Rough figures, taken from calculations and perturbed at random.

Our approximate hybrid DFT (HSE06) estimate of the pair binding energy (positive if bound) for neutral pair from neutral constituents for the tungsten–tin complex (W_In–Sn_In) in bixbyite In₂O₃ (Ia3̄, #206) is about -0.76 eV.
Q: What is the approximate hybrid DFT (HSE06) pair binding energy (positive if bound) for neutral pair from neutral constituents for the magnesium–hafnium complex (Mg_Zn–Hf_In) in InGaZnO₄ (P2/m, #10, ordered alloy)? A: 0.07 eV.
Checked the approximate hybrid DFT (HSE06) pair binding energy (positive if bound) for neutral pair from neutral constituents for the lithium–magnesium complex (Liᵢ–Mg_Ga) in hexagonal GaN and got 3.81 eV.
If approximate hybrid DFT (HSE06) is used for F on O's site next to Ge on In's site in bixbyite In2O3 (Ia-3), the resulting pair binding energy (positive if bound) for neutral pair from neutral constituents is 0.04 eV.
With approximate hybrid DFT (HSE06), the pair binding energy (positive if bound) for neutral pair from neutral constituents for Y on Hf's site next to a vacancy of O in HfZrO4 (Pc, an ordered alloy) is 3.8 eV.
Question: For the tin–niobium complex (Sn_Hf–Nb_Hf) in monoclinic HfO₂ (P2₁/c, #14), what is the pair binding energy (positive if bound) for neutral pair from neutral constituents in approximate hybrid DFT (HSE06)? Answer: about 0.3 eV.
Within approximate hybrid DFT (HSE06), the pair binding energy (positive if bound) for neutral pair from neutral constituents for the titanium–gallium complex (Ti_Zr–Ga_Zr) in monoclinic ZrO₂ (P2₁/c, #14) comes to about 0.00 eV.
Note that the approximate hybrid DFT (HSE06) pair binding energy (positive if bound) for neutral pair from neutral constituents for F on O's site next to W on In's site in InGaZnO4 (P2/m, an ordered alloy) is -0.2 eV.
Approximate hybrid DFT (HSE06) puts the pair binding energy (positive if bound) for neutral pair from neutral constituents for the nitrogen–nitrogen complex (N_O–N_O) in wurtzite ZnO at 0.21 eV.
In the case of F on O's site next to F on O's site in wurtzite ZnO (P63mc), the pair binding energy (positive if bound) for neutral pair from neutral constituents from approximate hybrid DFT (HSE06) is about -0.8 eV.
Q: What is the approximate hybrid DFT (HSE06) pair binding energy (positive if bound) for neutral pair from neutral constituents for Al on Hf's site next to Mg on Hf's site in HfO2 (Pca21) (remark: the host may rearrange around Al_Hf–Mg_Hf(0); the host may rearrange around Mg_Hf(0))? A: 1.18 eV.
